According to ML-DFT-r2SCAN, Ga3K9Pd6Rb6S25Tl2 [P-1, triclinic] has a Tr(κL)/3 of the isotopically pure material at 300 K (BTE, r2SCAN functional) of 0.41 W/m·K.

At the ML-DFT-r2SCAN level, Zr4MoIr3 [I4/mmm] shows an intraband plasma frequency of 4.15 eV.

According to ML-DFT-r2SCAN, Cd2In2Se5 [C2, monoclinic] (at a temperature of 300 K) has a lattice thermal conductivity κ_pure of isotopically pure material of 2.65 W/m·K.

According to ML-HSE06+SOC, the junction between Al0.75Ga0.25Sb and MgS0.1875Se0.8125, (001) orientation, at the in-plane lattice constant of In0.625Ga0.375Sb (remark: this method failed a lab check) has a VBO (Al0.75Ga0.25Sb relative to MgS0.1875Se0.8125) of 1.97 eV.

According to ML-r2SCAN+rVV10, Cl3F3Gd4H4I2 [P222, orthorhombic] has an electron effective mass m* of 33 mₑ.

At the ML-DFT-r2SCAN level, Ca2TiO4 [Pbam] shows a mean linear CTE at 300 K of 13.4 ppm/°C.

According to ML-r2SCAN+rVV10, CoCs3Te3 [Cmce, orthorhombic] has a formation energy of -0.84 eV per atom.

According to ML-r2SCAN+U, a (100)-oriented In2MnO4 surface [Fd-3m, cubic] (from the bulk band edges) has an IP of 5.38 eV.

According to ML-PBEsol+SOC, Al4Ir2NiTa2 [R3, rhombohedral] has an electron-phonon resistivity at 300 K of 54 micro-ohm cm.

According to ML-DFT-r2SCAN, the (110) surface of Mg3Pt4Zn [I4/mmm] has a workfunction of 4.20 eV.

According to an ML model of a dielectric-dependent hybrid+SOC, the junction between β-Al0.75In0.25GaO3 and β-Al1.25Ga0.75O3, (−201) orientation, at the in-plane lattice constant of β-Al0.5In0.25Ga1.25O3 (remark: this method failed a lab check) has a CBO (β-Al1.25Ga0.75O3 relative to β-Al0.75In0.25GaO3) of 0.46 eV.

According to ML-r2SCAN+rVV10, Cs6Sn3GeBr22 [P1] has an electron effective mass m* of 0.87 mₑ.

According to ML-r2SCAN+rVV10 with HSE06 band edges, Fm-3m niobium nitride (100) on P42/mnm zinc fluoride (101) (remark: this method failed a lab check) has a barrier height ΦBn of 0.75 eV.

According to ML-DFT-PBEsol, lithium niobate [R3c, rhombohedral] has a G-modulus of 62 GPa.

According to ML-r2SCAN+rVV10 with HSE06 band edges, Pm-3m NbRh3(110) on C2/c niobium pentoxide (100) (remark: this method failed a lab check) has a barrier height ΦBn of 0.54 eV.

At the ML-r2SCAN+rVV10 level, AuBi6Pd [R-3, rhombohedral] shows an intraband plasma frequency of 5.14 eV.

According to ML-DFT-r2SCAN, AsP3Pt7 [I4/mmm, tetragonal] has a formation energy of -0.40 eV per atom.

At the ML-DFT-r2SCAN level, GaK3Zn5 [Imma, orthorhombic] shows an intraband plasma frequency of 2.84 eV.

At the ML-r2SCAN+rVV10 level, amorphous zinc lanthanum oxide (Zn0.72La0.28O1.14) (remark: a learned potential made the glass) shows a formation energy per atom (E_form) of -2.21 eV per atom.

At the ML-r2SCAN+rVV10 with HSE06 band edges level, the osmium(0001)–scheelite-structured YLF(112) interface shows a barrier height ΦBn of 4.47 eV.

According to ML-r2SCAN+rVV10, Mn3MoNbP5 [P63/mcm, hexagonal] (remark: without LO-TO splitting) has a highest phonon wavenumber at q = 0 (without LO–TO splitting) of 427 cm^-1.

At the ML-r2SCAN with HSE06 band edges level, Mo on c-BN(001) (remark: this method failed a lab check) shows a barrier height ΦBn of 3.43 eV.

At the ML-r2SCAN+rVV10 level, amorphous Nb68La25Si7 oxide (remark: a learned potential made the glass) shows a formation energy per atom (E_form) of -3.11 eV per atom.

According to ML-r2SCAN with HSE06 band edges, N_O in La2O5PtSr [P4/mbm, tetragonal] (remark: further charges may be stable) has an E(0/-) - E_VBM of 1.46 eV.